Neural-network predictions for real and hypothetical materials (not first-principles results).

At the ML-DFT (r2SCAN) level, Nd6Mg3O2N2Se6F2 (P-1) shows a hole mass of 1.58 m_e.
At the ML-r2SCAN+U level, FeSnNbO6 (No. 102) shows a hole mass of 1.90 m_e.
According to ML-r2SCAN+U, Sr2ZrSiO6 (No. 139) has a hole mass of 1.84 m_e.
According to ML-r2SCAN+U+rVV10, BaIn2TiF8 (No. 10) has a hole mass of 1.24 m_e.
According to ML-r2SCAN+rVV10, ZnGa2O2S2 (P1) has a hole mass of 1.30 m_e.
According to ML-r2SCAN+rVV10, Zn5In2Te8 (No. 5) has a hole mass of 0.52 m_e.
According to ML-r2SCAN+rVV10, Zn2AlP(OH)12 (Aea2) has a hole mass of 9.7 m_e.
According to ML-DFT (r2SCAN), CsTlP2S6 (No. 44) has a hole mass of 2.47 m_e.
At the ML-r2SCAN+rVV10 level, KNb3Ag2Br10Cl (No. 1) shows a hole mass of 4.8 m_e.
At the ML-DFT (r2SCAN) level, BaZnTi2N4 (No. 146) shows a hole mass of 2.23 m_e.
According to ML-r2SCAN+rVV10, Ta2CrO8 (No. 11) has a hole mass of 3.8 m_e.
At the ML-DFT (r2SCAN) level, La3YHf4O14 (No. 166) shows a hole mass of 1.68 m_e.